Estimated by a model fitted to DFT

## monoclinic hafnium(IV) oxide, vacancy–vacancy defect pair (VHf–VHf)
ML-predicted HSE06 results
association energy for neutral pair from neutral constituents (energy cost of separating the pair): 1.13 eV

## 4H-SiC (P63mc), S on Si's site next to Se on Si's site
ML-estimated HSE06 results
remark: shallow levels aren't counted
transition level ε(3+/2+) measured from the VBM: 0.6 eV

## sapphire (aluminum(III) oxide), copper–copper defect pair (Cu_{i}–Cu_{i})
surrogate HSE06 results
remark: shallow levels aren't counted
transition level ε(5+/4+) measured from the VBM: 0.22 eV